Machine-learning estimates for real and hypothetical materials.

We ran ML-r2SCAN+rVV10 and r2SCAN on orthorhombic SrSnOSe in Pnma and found that its highest longitudinal-optic (LO) polar mode frequency is 606 cm-1. We ran ML-DFT-HSE06 on Ag vacancy in Ag2InGaS4 in I-4 (remark: further charges may be stable) and found that its (0/−1) CTL below the CBM is 1.74 eV. When trigonal La2O3(0001) covered by cubic Co3O4(100) is calculated with ML-r2SCAN+rVV10, the dipole potential step across the interface is 1.02 eV. When monoclinic BaCaBr4 (barium calcium bromide) in P2/c (at 300 kelvin) is calculated with ML-DFT-r2SCAN, the ω at 50% κph accumulation is 26.5 cm-1. When the Pd(001)/RhSi(110) interface is calculated with ML-r2SCAN+rVV10 (remark: this method failed a lab check), the work of adhesion (capped at twice the metal surface energy) is 3.80 J m⁻². When monoclinic CsCu2H3Se2O10 in C2/m is calculated with ML-DFT-r2SCAN, the ΔE to next VB (same spin) is 0.091 eV. We ran ML-r2SCAN shifted to the HSE06 gap on monoclinic ScGa3N4 (scandium gallium nitride) in Cm and found that its long-wavelength limit of the optical refractive index n∞ is 2.31. When orthorhombic intermetallic CaCuZn in Cmcm is calculated with ML-DFT-r2SCAN, the vF,rms is 6.35 ×10⁵ m/s.